# Values estimated by a neural network for materials that may not exist

| Compound | Space group | System | Theory | Remark | Result |
|---|---|---|---|---|---|
| amorphous Tm0.7Al0.3O0.91N0.39 on InAlAs2 | - | - | ML-r²SCAN with hybrid band edges | a learned potential made the glass; this method failed a lab check; 4f levels left out | conduction band discontinuity (Tm0.7Al0.3O0.91N0.39 relative to InAlAs2) 1.5 eV |
| Be15RuO16 | Cm | (010) surface | ML-DFT (r2SCAN) | - | E_vac − E_VBM 4.2 eV |
| intermetallic Ir4Tl2InBi | #123 | - | ML-DFT (r2SCAN) | - | B_0 150 GPa |
| Sr2Rh3Ir2As4 (strontium rhodium iridium arsenide) | #22 | - | ML-DFT (r2SCAN) | - | elastic shear modulus 44 GPa |
| VPd2 contact on Ge(110) | - | - | ML-DFT (r2SCAN) | - | interface energy -0.1 J/m² |
| FeSiP3O11 | #167 | - | ML-hybrid DFT (HSE06) | - | ε_inf 2.7 |
| Sc6IrO12 | R-3 | (0001) surface, from the bulk band edges | ML-DFT (r2SCAN) | - | E_vac − E_VBM 6.5 eV |
| NbAs9Se5 | #8 | - | ML-DFT (r2SCAN) | - | bulk resistivity at room temperature 89 μΩ·cm |
| amorphous W52Ti19Pb15Bi14 oxide | - | - | ML-DFT (r2SCAN) | a learned potential made the glass | static dielectric constant 16 |
| melt-quenched amorphous Mg0.31Ga0.26Ag0.17Se0.26 | - | - | ML-r²SCAN+rVV10 | a learned potential made the glass | formation energy per atom (E_form) -0.5 eV/atom |
| Li5AgSb2 | P-4m2 | interstitial Ag, in the growth that favours it most | ML-r²SCAN with HSE06 band edges | further charges may be stable | midgap formation energy 1.7 eV |
| Li3AuS2 (lithium gold sulfide) | #72 | - | ML-DFT (r2SCAN) | - | ε_inf 5.0 |